# Estimates from a network trained on simulations for materials that may not exist (not simulated directly)

When a-Te82Ga13Se5 is calculated with ML-r²SCAN+rVV10 (remark: a learned potential made the glass), the modulus of elasticity is 20.6 GPa. We ran ML-r²SCAN+rVV10 on a-S37Te33Si24Sb6 (remark: a learned potential made the glass) and found that its modulus of elasticity is 13.9 GPa.